Estimated by a model fitted to DFT

estimated HSE06 predicts that a nearest-neighbor W(B)–Lu(B) pair in h-boron nitride has a binding energy of the complex (positive = bound) for Fermi level at the conduction band minimum of 0.89 eV.
estimated HSE06 predicts that Re on In's site next to Te on As's site in CuAu-I ordered InGaAs2 (P-4m2) (an ordered alloy) has a binding energy of the complex (positive = bound) for (Re(In)–Te(As))^{•} formed from Re(In)^{×} + Te(As)^{•} of 0.23 eV.
surrogate HSE06 gives a nearest-neighbor Fe(Al)–C(N) pair in w-aluminum nitride a binding energy of the complex (positive = bound) for neutral defects of 0.88 eV.
surrogate HSE06 predicts that a nearest-neighbor Nb(Cd)–Hf(Cd) pair in cubic cadmium telluride has a binding energy of the complex (positive = bound) for (Hf(Cd)–Nb(Cd))^{••} formed from Hf(Cd)^{••} + Nb(Cd)^{×} of 0.12 eV.